According to ML-r²SCAN, AgAuAl in P4/nmm has an absorption cross section per unit volume of a small sphere in water from 400 to 700 nm of 17 μm²/μm³.
At the ML-r²SCAN+rVV10 level, Ag2HgSiTe3S in Cm shows a maximum longitudinal phonon frequency at the Gamma point of 484 cm^-1.
According to ML-r²SCAN, ScAlCO12 in R-3m (at T = 300 K) has a CV per unit volume of 2.2 MJ/(m³ K).
At the ML-r²SCAN+U level, Ba3NiSb2O9 in P-3m1 shows an energy advantage of parallel spin alignment over the best alternative arrangement of -11 meV per magnetic atom.
According to ML-r²SCAN, LaSmAl3Zn2Ga2Cu in Fm-3m has a universal anisotropy index (5G_V/GR + KV/KR − 6) of 0.22.
At the ML-r²SCAN+rVV10 level, P-3c1 Mg4Nb2O9(0001) on Pnma GeSe(100) shows an interface dipole potential step ΔV of -0.3 eV.
According to ML-r²SCAN, Pt9Ag2Sn intermetallic in P4/mmm has a Poisson ratio (ν) of 0.38.
At the ML-r²SCAN level, lithium titanium fluoride (Li2TiF6) in P-3m1 shows an electron effective mass along [001] of 22 m0.
At the ML-r²SCAN level, CuAuMo2 intermetallic in I4/mmm shows an unscreened Drude ħω_p of 5.4 eV.
At the ML-r²SCAN+rVV10 level, Fm-3m PrN(100) on P42/mnm TiO2(100) shows a shortest interfacial contact distance of 2.6 Å.
At the ML-r²SCAN level, DyPuInGaCu4 in Fm-3m shows a lattice vibrational free energy at 50 K of 20 meV atom⁻¹.
According to ML-r²SCAN, CaRhIrAl2 in P4/nmm has a LSPR quality factor −ε′/ε″ (λ = 633 nm) of 0.2.